Approximate values: calculated results with some random noise added.

As for a hexagonal CdSe(10$\bar{1}$0)/MgWO$_{4}$(11$\bar{1}$) stack, the W$_{sep}$ with approximate r2SCAN+rVV10 comes out at about 0.4 J m-2.
For the Ir(111)/ZrO2-terminated BaZrO$_{3}$(001) interface (remark: this method failed a lab check: a work of adhesion's change between two substrates), the W$_{sep}$ expected from approximate r2SCAN+rVV10 is about 1.86 J m-2.
Approximate r2SCAN+rVV10 predicts the W$_{sep}$ for a HfSiS(001)/TaS$_{2}$(0001) stack to be 0.31 J m-2.
Property: W$_{sep}$; system: Pm-3m ScAl3(100) on R3m InSe(0001) (remark: this method failed a lab check: work of separation); approximate r2SCAN+rVV10 value: about 0.80 J m-2.
